Output of a DFT surrogate for known or invented materials:

[ML-r2SCAN with HSE06 band edges] copper disulfide contact to In2AsP(001) (remark: this method failed a lab check): electron barrier = -0.10 eV